Estimates from a network trained on simulations for real and hypothetical materials

monoclinic Hf2As2Te (space group P2_1/m, monoclinic) by ML-G0W0 with spin-orbit coupling -> predicted band gap 0.25 eV